| Crystal | Method | Remark | Mean coordination of the cations |
|---|---|---|---|
| amorphous Nb0.74B0.09La0.09Al0.08O1.167N0.715 | ML-r²SCAN+rVV10 | a learned potential made the glass | 5.29 |
| amorphous Si0.6Ba0.36La0.04O0.896N0.483 | ML-r²SCAN+rVV10 | a learned potential made the glass | 5.31 |
| amorphous (SnO2)0.655(Al2O3)0.17(SiO2)0.175 | ML-r²SCAN+rVV10 | a learned potential made the glass | 5.25 |
| amorphous (Y2O3)0.405(Ta2O5)0.248(ZrO2)0.347 | ML-r²SCAN+rVV10 | a learned potential made the glass | 6.45 |
| amorphous Hf0.89B0.11O1.097N0.565 | ML-r²SCAN+rVV10 | a learned potential made the glass | 5.81 |
| amorphous Si0.94Al0.06O1.155N0.543 | ML-r²SCAN+rVV10 | a learned potential made the glass | 3.99 |
| amorphous (HfO2)0.5(TiO2)0.27(ZrO2)0.23 | ML-r²SCAN+rVV10 | a learned potential made the glass | 6.29 |
| amorphous Zr73Sr18Si9 oxynitride with 23% N | ML-r²SCAN+rVV10 | a learned potential made the glass | 6.02 |